Estimates, from a fitted model

For each compound: ML-estimated elastic stiffness constant C11 [gigapascals]; ML-estimated enthalpy of formation [eV/atom]; ML-estimated volume modulus [GPa]; ML-estimated Debye temperature [kelvin]
platinum silicide PtSi$_2$: 270 -0.44 170 361
Pd0.39Rh0.61: 350 0.01 230 407
K3InO3: 67 -1.66 43 281
Im$\bar{3}$m Fe$_3$Sb$_{6.37}$Te$_{0.63}$: 180 -0.11 90 319
SnI$_8$Bi$_2$: 23 -0.40 12 107
ordered Rb$_{1.5}$Na$_{0.5}$CrO$_4$ (P$\bar{3}$m1): 57 -2.07 31 272
SeF6: 9 -1.62 6.9 152
Mg2SiB2TiO9: 260 -3.02 140 719
cesium scandium telluride CsScTe$_2$ (R$\bar{3}$m): 54 -1.47 30 180
indium aluminum arsenide In$_3$Al$_4$As$_7$: 110 -0.46 70 308
Fe$_{2.02}$V$_{0.8608}$Ni$_{0.2152}$Al$_{0.904}$ intermetallic: 250 -0.28 190 506
rubidium niobium chromium oxide RbNbCrO$_6$: 80 -2.26 35 283
Al$_2$FeP$_2$CS$_{11}$: 45 -0.60 21 250
rubidium iron bromide Rb$_3$FeBr$_5$: 26 -1.64 15 140
magnesium phosphide MgP$_2$: 76 -0.53 51 412
potassium gallium telluride K$_3$GaTe$_3$ (R3m): 26 -1.02 15 146
Hf$_{0.02}$Pt$_{0.98}$ intermetallic: 340 -0.05 290 237
holmium platinum molybdenum carbide HoPt$_2$Mo$_2$C: 360 -0.52 230 298
Li0.3Cs0.04Ta0.96S2: 140 -1.30 63 239
rhodium mononitride (RhN): 400 0.08 290 457
Mn$_{2.43}$Fe$_{0.235}$Hg$_{0.235}$Ca$_{0.12}$Al$_{1.98}$Si$_3$O$_{12}$: 310 -2.91 180 679
SrICl: 50 -2.44 31 182
sodium lithium fluoride Na$_{0.9}$Li$_{0.1}$F: 90 -3.00 49 489